Q: What does an ML model of the study of adsorption in HSE06 (starting from r2SCAN's structures) give for the (110) surface of Zr3Si3Ni4Ge6 [Fm-3m]?
A: The ΔE_ads(CO) at the HSE06 level is -1.65 eV.

Q: What does ML-r2SCAN with HSE06 band edges give for substitutional Pm on the Bi site in CaBi2ZrS6 [Fdd2] (growth conditions giving the lowest defect formation energy) (remark: further charges may be stable)?
A: The defect formation energy E^f for a mid-gap Fermi level is 0.11 eV.

Task: estimate the ML-r2SCANh result for RbHfPS [Cm].
Answer: estimated band gap Eg 1.26 eV

Task: estimate the ML-r2SCAN+rVV10 result for amorphous Sb19Zr4Se77 (remark: a learned potential made the glass).
Answer: energy of formation ΔEf -0.13 eV atom⁻¹

Q: What does ML-DFT (r2SCAN) give for Gd2Ni12P7 [P-6]?
A: The plasma frequency is 1.90 eV.

Task: estimate the ML-RPBE result for a (11-2) slab of Ni6Si5 [P21/m].
Answer: DFT (RPBE) adsorption energy for C* 2.65 eV

Q: What does ML-r2SCAN+U give for CrVF6 [P-1] (remark: without LO-TO splitting)?
A: The top zone-centre optical mode is 621 cm^-1.

Q: What does ML-hybrid DFT (HSE06) give for a (001) slab of YHP2O7 [P21/c] (from the bulk band edges)?
A: The E_vac − E_VBM is 9.36 eV.

Q: What does ML-DFT (r2SCAN) give for Y4TaN5 [I4]?
A: The unscreened plasma frequency ωp from the r²SCAN functional is 4.63 eV.

Q: What does ML-r2SCAN with HSE06 band edges give for a La3Se4 contact on 6H-SiC(000-1) (remark: this method failed a lab check)?
A: The Schottky barrier to the conduction band is 2.06 eV.

Task: estimate the ML-DFT (r2SCAN) result for W3Re on amorphous HfSiO4 (remark: a learned potential made the glass; this method failed a lab check).
Answer: effective gate work function φm,eff 4.26 eV

Q: What does ML-DFT (r2SCAN) give for ZnHfF6 [C2/m]?
A: The effective mass (holes) is 2.03 m_e.

Q: What does ML-DFT (r2SCAN) give for the crystalline AgSc–a-Al2O3 interface, interfacial oxygen 2 nm⁻² (remark: a learned potential made the glass)?
A: The work of separation with slabs frozen at the interface geometry is 3.60 J m-2.

Task: estimate the ML-hybrid DFT (HSE06) result for SrPd3Se4 [Pm-3n].
Answer: estimated band gap Eg 0.00 eV

Q: What does ML-r2SCAN+rVV10 with HSE06 band edges give for a S vacancy in Rb2Ag2ZrS4 [C222] (remark: further charges may be stable)?
A: The (0/-) level relative to the valence band maximum is 2.86 eV.

Q: What does ML-HSEsol give for C13H18N4O2 [P-1] (remark: without LO-TO splitting)?
A: The top zone-centre optical mode is 3330 cm^-1.

Q: What does ML-DFT (r2SCAN) give for a (110) slab of YAgAu2 [Fm-3m]?
A: The specific surface energy is 0.96 J m-2.

Q: What does ML-r2SCAN+rVV10 give for Li4Pt3Zn2 [Cccm]?
A: The E_form is -0.56 eV atom⁻¹.

Task: estimate the ML-DFT (r2SCAN) result for Zn2(O2)F6 [P-1].
Answer: bulk modulus 31.0 GPa

Task: estimate the ML-r2SCAN+rVV10 with HSE06 band edges result for tetragonal AgAlS2(103) contacted by β-Co(111) (remark: this method failed a lab check).
Answer: Schottky barrier to the conduction band 1.46 eV

Task: estimate the ML model of the study of adsorption in HSE06+D4 (starting from r2SCAN+rVV10's structures) result for a (001) slab of SrPd11Si [C2/m].
Answer: adsorption energy E_ads of CO calculated using HSE06 with the D4 dispersion correction -2.23 eV

Q: What does ML-hybrid DFT (HSE06) give for substitutional Bi on the Ag site in Ag3NbS4 [P-43m] (remark: further charges may be stable)?
A: The (+/0) level relative to the valence band maximum is 0.84 eV.

Q: What does ML-DFT (r2SCAN) give for the a-SiO2/a-HfO2 heterostructure with a ternary oxide interlayer of 50 cation% Ho and 50 cation% Ga (remark: a learned potential made the glass; this method failed a lab check; the HfO2 is largely crystalline)?
A: The threshold voltage shift ΔVth is -0.152 V.

Task: estimate the ML-r2SCAN+rVV10 result for a tetragonal SnO2(110)/tetragonal Rb2CaH4(001) junction (remark: this method failed a lab check).
Answer: work of separation (WoS) 0.72 J m-2

Task: estimate the ML-DFT (r2SCAN) result for a NiAs contact on CdSe(000-1).
Answer: specific interfacial energy 0.84 J m-2

Q: What does ML-HSE06 with spin–orbit coupling give for a Ga0.6875In0.3125As/GaAs heterostructure, pseudomorphic on In0.4375Ga0.5625As(110) (remark: this method failed a lab check)?
A: The VBM of the first layer relative to the second layer is -0.06 eV.

Task: estimate the ML-r2SCAN+D3 result for germanium-arsenic-selenium-sulfur glass (5 at.% Ge, 39 at.% As, 49 at.% Se and 7 at.% S) (remark: a learned potential made the glass).
Answer: per-atom formation energy -0.04 eV atom⁻¹

Task: estimate the ML-DFT (PBEsol) result for ScZrBe2 [Cm].
Answer: shear elastic modulus 53 GPa

Q: What does an ML model of the study of adsorption in HSE06+D4 (starting from r2SCAN's structures) give for the (130) surface of Pd3Au2 [Cmcm]?
A: The adsorption energy E_ads of CO calculated using HSE06 with the D4 dispersion correction is -2.11 eV.

Q: What does ML-DFT (r2SCAN) give for the (210) surface of Pr2LuMn4Zn2O18 [Pmc21]?
A: The work function φ is 6.20 eV.

Task: estimate the ML-DFT (PBEsol) result for a (10-10) slab of Hf5SiBi3 [P63/mcm].
Answer: work function φ 4.06 eV

Q: What does ML-hybrid DFT (HSE06) give for substitutional Pb on the Cu site in Cu5In2Al3O10 [C2/m] (remark: further charges may be stable)?
A: The (0/-) level relative to the valence band maximum is 2.48 eV.